Surrogate-model predictions

* tetragonal Zr$_{2}$Ni(110) on hcp Er(10$\bar{1}$0): estimated r²SCAN+rVV10 work of separation 2.99 J/m²
* Ir(111) deposited on LiCl(110): estimated r²SCAN+rVV10 (remark: this method failed a lab check: a work of adhesion's change between two substrates) work of separation 0.63 J/m²
* MAX-phase Ti$_{2}$GaN(10$\bar{1}$0) on B2 ErMg(110): estimated r²SCAN+rVV10 work of separation 1.96 J/m²
* tetragonal SnO$_{2}$(101) on orthorhombic LaFeO$_{3}$(110): estimated r²SCAN+rVV10 work of separation 2.07 J/m²
* wurtz-stannite Cu$_{2}$HgSiSe$_{4}$(010) on cubic NaBr(100): estimated r²SCAN+rVV10 work of separation 0.25 J/m²
* zinc-blende AlSb(111)A on tetragonal BaSe$_{3}$(100): estimated r²SCAN+rVV10 work of separation 1.32 J/m²
* cubic BP(110) on orthorhombic Sr$_{2}$Nb$_{2}$O$_{7}$(010): estimated r²SCAN+rVV10 work of separation 0.44 J/m²
* cubic Ir(111) on monoclinic Pt$_{3}$Si(10$\bar{1}$): estimated r²SCAN+rVV10 work of separation 3.74 J/m²
* cubic FeCo(110) on tetragonal Nb$_{4}$O$_{5}$(100): estimated r²SCAN+rVV10 work of separation 3.53 J/m²
* Au(111) deposited on ZrSi(210): estimated r²SCAN+rVV10 (remark: this method has passed no lab check, and failed one on pairs that react) work of separation 2.52 J/m²
* hexagonal SrPd$_{5}$(0001) on AlB2-type ThNi$_{2}$(0001): estimated r²SCAN+rVV10 work of separation 4.15 J/m²
* P4/mmm TiAl(101) on Pm-3m PrB6(111): estimated r²SCAN+rVV10 work of separation 3.37 J/m²